Crystal; Space group; Method; Poisson ratio
Zr₃InAl₃Si₂; #1; ML-DFT-r2SCAN; 0.248